Machine-learning estimates, not calculations

wurtzite gallium(III) nitride (P6_3mc), Cr_i diffusion, doubly positive by estimated r²SCAN → migration barrier 1.72 eV
CuAu-I ordered In0.5Ga0.5As (P-4m2), As self-interstitial adjacent to a La dopant on a Ga site, alloy in an ordered configuration by ML-HSE06 → binding energy of the complex (positive means attraction) for E_F = E_v + E_g/2 0.22 eV
monoclinic ordered Hf0.5Zr0.5O2 (Pc), Ta dopant on a Hf site adjacent to a Si dopant on an O site, alloy in an ordered configuration by surrogate HSE06 (remark: shallow levels aren't counted) → (3+/+) level relative to the valence band maximum 2.79 eV
rhombohedral perovskite lanthanum aluminum oxide, Zr dopant on a La site adjacent to a P dopant on an Al site by estimated HSE06 → binding energy of the complex (positive means attraction) for n-type limit, E_F = E_c 0.52 eV
diamond (carbon), substitutional Sb adjacent to substitutional Cl by estimated HSE06 → binding energy of the complex (positive means attraction) for Cl_C′ + Sb_C^{•} -> (Cl_C–Sb_C)^{×} 3.17 eV
hexagonal boron nitride, O at an interstitial site adjacent to F at an interstitial site by ML-estimated HSE06 → binding energy of the complex (positive means attraction) for F_i′ + O_i′′ -> (F_i–O_i)′′′ -0.71 eV
2H-tungsten(IV) selenide, Cu at an interstitial site adjacent to an Al dopant on a W site by ML-predicted HSE06 (remark: shallow levels aren't counted) → (-/2-) level relative to the valence band maximum 0.61 eV
α-aluminium oxide, Fe at an interstitial site adjacent to a Ti dopant on an Al site by ML-HSE06 (remark: shallow levels aren't counted) → (2+/+) level relative to the valence band maximum 3.28 eV
4H-SiC (P63mc), As on Si's site next to interstitial Cr by ML-predicted HSE06 (remark: shallow levels aren't counted) → (+/0) level's depth below the conduction band minimum 0.67 eV
zinc blende Si0.5Ge0.5, Mn dopant on a Si site adjacent to a F dopant on a Si site, alloy in an ordered configuration by ML-predicted HSE06 → binding energy of the complex (positive means attraction) for F_Si^{••} + Mn_Si^{×} -> (F_Si–Mn_Si)^{••} 0.81 eV
c-indium sesquioxide, Si dopant on an In site adjacent to a Fe dopant on an In site by ML-HSE06 (remark: shallow levels aren't counted) → (2+/+) level relative to the valence band maximum 0.43 eV
BAs (F-43m), Mo migration by the vacancy mechanism, zinc-blende, on B's site, paired with a vacancy of B, charge 0 by estimated r²SCAN → migration barrier 3.98 eV
elemental silicon-I, Co at an interstitial site adjacent to substitutional C by ML-estimated HSE06 (remark: shallow levels aren't counted) → (+/0) level relative to the valence band maximum 0.9 eV
polar orthorhombic hafnium dioxide (Pca2_1), Al_i diffusion, singly negative by estimated r²SCAN → migration barrier 1.54 eV
monoclinic zirconium oxide (P2_1/c), Te dopant on an O site adjacent to a Sn dopant on a Zr site by estimated HSE06 → binding energy of the complex (positive means attraction) for Sn_Zr^{×} + Te_O^{×} -> (Sn_Zr–Te_O)^{×} 0.75 eV
wurtzite BeO (P63mc), B on Be's site next to interstitial Ni by estimated HSE06 → binding energy of the complex (positive means attraction) for B_Be′′′ + Ni_i′ -> (B_Be–Ni_i)′′′′ 2.07 eV
zircon (ZrSiO4), Be dopant on a Zr site adjacent to an Al dopant on a Zr site by ML-estimated HSE06 → binding energy of the complex (positive means attraction) for Al_Zr′ + Be_Zr′ -> (Al_Zr–Be_Zr)′′ 0.19 eV
cubic zinc telluride (F-43m), S dopant on a Te site adjacent to an As dopant on a Zn site by ML-predicted HSE06 → binding energy of the complex (positive means attraction) for As_Zn′ + S_Te^{×} -> (As_Zn–S_Te)′ 0.45 eV
beta-Ga2O3 (C2/m), Nb on Ga's site next to interstitial O by surrogate HSE06 → binding energy of the complex (positive means attraction) for Nb_Ga^{••} + O_i^{×} -> (Nb_Ga–O_i)^{••} 0.36 eV
alpha-quartz silicon dioxide, Zr dopant on a Si site adjacent to a Sc dopant on a Si site by surrogate HSE06 (remark: shallow levels aren't counted) → (0/-) level relative to the valence band maximum 1.9 eV
monoclinic indium gallium zinc oxide (P2/m), H at an interstitial site adjacent to a Ti dopant on a Zn site, alloy in an ordered configuration by ML-predicted HSE06 → binding energy of the complex (positive means attraction) for Ti_Zn^{••} + H_i^{•} -> (Ti_Zn–H_i)^{•••} -0.58 eV
zinc blende cadmium(II) telluride (F-43m), vacancy-assisted diffusion of substitutional La on Cd sites, singly negative by surrogate r²SCAN → migration barrier 1.43 eV
hafnon (hafnium orthosilicate), H at an interstitial site adjacent to a W dopant on a Si site by ML-HSE06 → binding energy of the complex (positive means attraction) for W_Si^{•} + H_i′ -> (W_Si–H_i)^{×} 1.99 eV
germanium-I, F at an interstitial site adjacent to substitutional Pt by ML-predicted HSE06 → binding energy of the complex (positive means attraction) for Pt_Ge^{•} + F_i′ -> (Pt_Ge–F_i)^{×} 0.65 eV
zinc blende gallium(III) arsenide (F-43m), In dopant on a Ga site adjacent to a C dopant on an As site by surrogate HSE06 → binding energy of the complex (positive means attraction) for p-type limit, E_F = E_v 0.07 eV
rutile germanium oxide, Cu at an interstitial site adjacent to a Nb dopant on a Ge site by estimated HSE06 → binding energy of the complex (positive means attraction) for Nb_Ge^{•} + Cu_i^{•} -> (Nb_Ge–Cu_i)^{••} -0.08 eV
B4 zinc(II) oxide, Y dopant on a Zn site adjacent to a Li dopant on a Zn site by ML-HSE06 → binding energy of the complex (positive means attraction) for neutral pair from neutral constituents 3.01 eV
cubic scandium(III) oxide (Ia-3), Mn at an interstitial site adjacent to a Sc-on-O antisite by estimated HSE06 → binding energy of the complex (positive means attraction) for neutral pair from neutral constituents 1.49 eV